Values estimated by a neural network for known or invented materials (not calculations)

With ML-DFT-r2SCAN, we obtain for PtPo<sub>7</sub>O<sub>16</sub> in C2/c, no. 15 a m*<sub>DOS</sub>,h of 6 m0.
Calculations on Ba<sub>2</sub>Ni<sub>2</sub>Bi<sub>3</sub>BO<sub>10</sub> in P2<sub>1</sub>/c, no. 14 with ML-DFT-r2SCAN yield a m*<sub>DOS</sub>,h of 7 m0.
With ML-r²SCAN+rVV10, we obtain for PbAs2Sn2Se6 in P-1 a m*<sub>DOS</sub>,h of 1.0 m0.
With ML-DFT-r2SCAN, we obtain for Sr<sub>3</sub>HfF<sub>10</sub> in Cmcm, no. 63 a m*<sub>DOS</sub>,h of 10 m0.
With ML-DFT-r2SCAN, we obtain for K3P6N11 in P4132 a m*<sub>DOS</sub>,h of 5 m0.
With ML-DFT-r2SCAN, we obtain for Rb2(PF6)F2 in C2/m a m*<sub>DOS</sub>,h of 20 m0.
With ML-r²SCAN+U, we obtain for NiMoO4·H2O in C2/c a m*<sub>DOS</sub>,h of 4 m0.
Calculations on AgNpI<sub>6</sub> in P-31m, no. 162 with ML-r²SCAN+rVV10 yield a m*<sub>DOS</sub>,h of 3.1 m0.
With ML-DFT-r2SCAN, we obtain for La3SnSb3Pb2O18 in P1 a m*<sub>DOS</sub>,h of 9 m0.
Calculations on UVCl<sub>6</sub> in C2/m, no. 12 with ML-r²SCAN+U+rVV10 yield a m*<sub>DOS</sub>,h of 12 m0.
With ML-DFT-r2SCAN, we obtain for Pr<sub>2</sub>SnO<sub>5</sub> in Pbam, no. 55 a m*<sub>DOS</sub>,h of 5 m0.
With ML-r²SCAN+rVV10, we obtain for CsTl<sub>3</sub>Pb<sub>8</sub>Br<sub>20</sub> in Fdd2, no. 43 a m*<sub>DOS</sub>,h of 2.3 m0.